Formula & Symmetry & Method & Result \\
\hline
orthorhombic AgMgSBr & Pmma & ML-r2SCAN+rVV10 shifted to the HSE06 gap & static refractive index n(0) 2.08 \\
Ca6AuN3Br2 & P-3m1 & ML-DFT (r2SCAN) & energy offset between the first and second valence bands 0.000 eV \\
orthorhombic BaAl$_4$O$_7$ & Pnma & ML-DFT (r2SCAN) & single-crystal elastic constant C12 26 GPa \\
tetragonal La$_2$MgAl$_8$ & P4/mmm & ML-DFT (r2SCAN) & interband part of Im ε(ω) at a photon energy of 1.5 eV 34.0 \\
Cr3SnMo4 & P4/mmm & ML-DFT (r2SCAN) & interband part of Im ε(ω) at a photon energy of 0.5 eV 63 \\
V5P9 & Cm & ML-DFT (r2SCAN) & cohesive energy including spin-orbit coupling 4.54 eV atom⁻¹ \\
MgS2Zn6 & Immm & ML-DFT (r2SCAN) & interband part of Im ε(ω) at a photon energy of 2 eV 17.5 \\
monoclinic SrCaBi$_2$At$_2$O$_4$ & Pm & ML-hybrid DFT (HSE06) & predicted smallest same-k valence-to-conduction gap with SOC 1.35 eV \\